Estimates, from a fitted model

For each compound: ML-estimated Debye temperature θ_D [K]; ML-estimated bulk modulus B [GPa]; ML-estimated melting temperature T_m [K]
PtBi2Ni: 180 100 1061
Fe2Zr2Na2O: 294 75 1266
Fe2Se3: 214 34 1050
Cu2Sr7Ba3Sb8: 211 37 1508
Fe3B6Rh8: 429 250 1596
Bi0.75Sn0.25: 120 40 493
Ag3Ga2Te10P13: 225 38 860
Tl2Ge3Sb2S10: 189 21 825
Ca2CuMo0.77W0.23O6 [No. 87]: 438 130 1779
Nb0.4Mo0.6B2: 779 290 2788
Lu0.6Sc0.4MnSi: 374 110 1746
Ag2Mn4BaSb4Se12: 190 40 1020
Nb2Lu4O: 211 100 1688
AlRuZr: 365 160 1881
La0.3Ce0.7 [Im-3m]: 132 21 908
PbGe4: 248 62 741
AlIr2Zr [No. 225]: 322 230 2327
LaPRuS: 332 100 1802
Au2InCa: 180 78 1232
Ni2NaS2 [No. 139]: 305 57 1205
MnP2 [No. 12]: 703 140 1399
Nb2PrSi2C: 440 150 2151
SbF5: 234 14 374
HoRb3S3: 186 26 1275